Properties predicted by machine learning for known or invented materials

Compound & Functional & Remark & ΔV$_{T}$ [V] \\
\hline
amorphous SiO$_{2}$/HfO$_{2}$ interface modified by an oxide layer of 75 at.% Ag and 25 at.% Al on a cation basis & ML-DFT-r2SCAN & a learned potential made the glass; this method failed a lab check; the HfO2 is largely crystalline & -0.799 \\
amorphous SiO$_{2}$/HfO$_{2}$ interface modified by an oxide layer of 75 at.% Ge and 25 at.% Pb on a cation basis & ML-DFT-r2SCAN & a learned potential made the glass; this method failed a lab check; the HfO2 is largely crystalline & -0.412 \\
amorphous SiO$_{2}$/HfO$_{2}$ stack with a layer of tantalum oxide at a cation areal density of 3.6×10¹⁴ cm⁻² & ML-DFT-r2SCAN & a learned potential made the glass; this method failed a lab check; the HfO2 is largely crystalline & -0.220 \\
amorphous SiO2/HfO2 with an oxide layer of 75% Mo and 25% Sc & ML-DFT-r2SCAN & a learned potential made the glass; this method failed a lab check; the HfO2 is largely crystalline & -0.197 \\
amorphous SiO$_{2}$/HfO$_{2}$ stack with a layer of lead oxide at a cation areal density of 10.9×10¹⁴ cm⁻² & ML-DFT-r2SCAN & a learned potential made the glass; this method failed a lab check; the HfO2 is largely crystalline & -0.914 \\
amorphous SiO$_{2}$/HfO$_{2}$ interface modified by an oxide layer of 50 at.% Al and 50 at.% In on a cation basis & ML-DFT-r2SCAN & a learned potential made the glass; this method failed a lab check; the HfO2 is largely crystalline & -0.015 \\
amorphous SiO$_{2}$/HfO$_{2}$ interface modified by an oxide layer of 75 at.% Ba and 25 at.% Ca on a cation basis & ML-DFT-r2SCAN & a learned potential made the glass; this method failed a lab check; the HfO2 is largely crystalline & -1.278 \\
amorphous SiO$_{2}$/HfO$_{2}$ stack with a layer of zirconium oxide at a cation areal density of 3.6×10¹⁴ cm⁻² & ML-DFT-r2SCAN & a learned potential made the glass; this method failed a lab check; the HfO2 is largely crystalline & -0.091 \\